Formula, Symmetry, Theory, Mean electron mass [m_e]
Rb₃Mn₂TlCl₁₀ (rubidium manganese thallium chloride), No. 29, ML-r2SCAN+U+rVV10, 1.2
C₁₂H₁₅ClN₄O₃, No. 2, ML-r2SCAN+rVV10, 8
Mg₂Pt₃O₈ (magnesium platinum oxide), No. 166, ML-r2SCAN, 1.3
Ca(BBr₃)₂Cl₂, No. 74, ML-r2SCAN+rVV10, 1.4
WTe₄Cl₆, No. 15, ML-r2SCAN+rVV10, 1.9
Ba₂CeZr₃PtO₁₂, No. 225, ML-r2SCAN+U, 18
Cs₂AuCl₇ (cesium gold chloride), No. 139, ML-r2SCAN+rVV10, 0.8
MgC₂ (magnesium carbide), No. 136, ML-r2SCAN+rVV10, 0.5